Formula, Symmetry, Method, Effective hole mass [m₀]
sodium palladium fluoride (Na6PdF8), Fm-3m, ML-r2SCAN, 15.3
Na5Li4Mg2AlO8, Ima2, ML-r2SCAN, 6.1
TmMoO4H, R-3, ML-r2SCAN, 4.9
CaBiY2O6, R3, ML-r2SCAN, 13.3